Estimates from a network trained on simulations (not first-principles results):

Q: What does ML-DFT (r2SCAN) give for Mg2Si5O12 in Pmma?
A: The ionic permittivity is 2.2.

Q: What does ML-DFT (r2SCAN) give for ZnAlON in Pmn2_1?
A: The ionic permittivity is 4.6.

Task: estimate the ML-DFT (r2SCAN) result for chromium trioxide in Pc.
Answer: ionic permittivity 3.1

Task: estimate the ML-DFT (r2SCAN) result for Sc4Ti3O12 in P-1.
Answer: ionic permittivity 32

Task: estimate the ML-DFT (r2SCAN) result for Li2ZrTeO6 in Pnn2.
Answer: ionic permittivity 15

Task: estimate the ML-r2SCAN and r2SCAN+rVV10 result for Eu3B2S6 in C2/c.
Answer: ionic permittivity 5

Task: estimate the ML-r2SCAN and HSE06 result for AgNbO(SeO3)2 in Cmcm.
Answer: ionic permittivity 25

Task: estimate the ML-DFT (r2SCAN) result for Ca4Hf2RuO10 in C2/c.
Answer: ionic permittivity 16